crystal & method & remark & contact angle [degrees] \\
\hline
gold (111)/antifluorite-structured lithium oxide (111) & ML-r2SCAN+rVV10 & this method failed a lab check & 117 \\
beryllium (0001)/rock salt-structured calcium oxide (001) & ML-r2SCAN+rVV10 & this method failed a lab check & 128 \\
niobium (110)/caesium chloride-structured ruthenium monosilicide (110) & ML-r2SCAN+rVV10 & this method failed a lab check & 39 \\
beryllium (0001)/olivine-structured beryllium aluminate (100) & ML-r2SCAN+rVV10 & this method failed a lab check & 104 \\
tungsten (110)/titanium disilicide (111) (C54 type) & ML-r2SCAN+rVV10 & this method failed a lab check & 84 \\
hafnium (0001)/δ-MoN-structured molybdenum mononitride (10−11) & ML-r2SCAN+rVV10 & this method failed a lab check & 0 \\
Mg(0001) on MgWO4(010) (wolframite structure) & ML-r2SCAN+rVV10 & this method failed a lab check & 87 \\
iridium (111)/β-YF3-structured yttrium fluoride (010) & ML-r2SCAN+rVV10 & this method failed a lab check & 148 \\
tantalum (110)/α-MoB-structured tungsten monoboride (110) & ML-r2SCAN+rVV10 & this method failed a lab check & 45 \\
titanium aluminide (101)/scheelite-structured strontium molybdate (112) & ML-r2SCAN+rVV10 & this method failed a lab check & 108 \\
sodium (110)/lithium niobate-structured lithium tantalate (11−20) & ML-r2SCAN+rVV10 & this method failed a lab check & 0 \\
Cu$_3$Au (111)/rock salt-structured vanadium nitride (110) & ML-r2SCAN+rVV10 & this method failed a lab check & 52 \\
strontium (001)/rock salt-structured magnesium oxide (001) & ML-r2SCAN+rVV10 & this method failed a lab check & 97 \\
nickel monoaluminide (110)/MnP-structured nickel germanide (011) & ML-r2SCAN+rVV10 & this method failed a lab check & 80 \\
nickel (001)/CrB-structured niobium monoboride (010) & ML-r2SCAN+rVV10 & this method failed a lab check & 48 \\
rhenium (0001)/delafossite-structured PtCoO$_2$ (11−20) & ML-r2SCAN+rVV10 & this method failed a lab check & 87 \\
bismuth (0001)/ThH2-structured diplatinum silicide (101) & ML-r2SCAN+rVV10 & this method failed a lab check & 0 \\
ruthenium (0001)/titanium dioxide (101) (anatase type) & ML-r2SCAN+rVV10 & this method failed a lab check & 127 \\
Cu(001) on TiO2(001) (anatase structure) & ML-r2SCAN+rVV10 & this method failed a lab check & 114 \\
copper (111)/scheelite-structured calcium tungstate (112) & ML-r2SCAN+rVV10 & this method failed a lab check & 131 \\
niobium (110)/molybdenum disilicide-structured tungsten disilicide (110) & ML-r2SCAN+rVV10 & this method failed a lab check & 26 \\
beryllium (0001)/indium oxide (0001) (corundum type) & ML-r2SCAN+rVV10 & this method failed a lab check & 100 \\
zirconium (0001)/CrB-structured vanadium monoboride (101) & ML-r2SCAN+rVV10 & this method failed a lab check & 0 \\
Sn(100) on HfSiO4(100) (zircon structure) & ML-r2SCAN+rVV10 & this method failed a lab check & 95 \\